At the ML-HSE level, InBaF6 (space group #13) shows a predicted bandgap energy of 2.5 eV.
At the ML-r²SCAN+rVV10 with HSE06 band edges level, a P63mc GaN(10-10)/C2/m Sc2Si2O7(010) stack shows a valence-band offset (film minus the substrate) of 2.0 eV.
According to ML-r²SCAN, Y3Sc3Sn6Ir2 (space group Immm) has a formation energy from the elements of -0.8 eV per atom.
At the ML-r²SCAN+rVV10 level, double-layer Hf3Te2 (remark: this method failed a lab check) shows a work of adhesion (W_ad) of 0.46 J/m2.
According to ML-r²SCAN, the (110) surface of Co5Y8Sr (space group #40) has a work function of 2.8 eV.
At the ML-r²SCAN level, a neutral vacancy on the Te sublattice (V_Te) in Mg2Sr2Li2SiTe3 (space group #6) (Te-rich chemical potentials) shows a ΔE_f of 4.2 eV.
At the ML-r²SCAN level, CuSc on amorphous SiO2 (remark: a learned potential made the glass) shows a rigid work of separation of 2.9 J/m2.
According to ML-r²SCAN+rVV10, C20H14Ru6IrS4 (space group #2) has a predicted bandgap energy of 0.0 eV.